# A fitted model's guesses for real and hypothetical materials (not simulated directly)

| crystal | symmetry | theory | electron effective mass [mₑ] |
|---|---|---|---|
| YMg$_3$P$_3$ | No. 194 | ML-r²SCAN | 0.50 |
| LiAgMnCl$_4$ | No. 74 | ML-r2SCAN+U | 0.47 |
| Ga2RhSbS6 | C2/c | ML-r²SCAN | 0.81 |
| C$_8$H$_9$N$_3$S | No. 4 | ML-r2SCAN+rVV10 | 5.1 |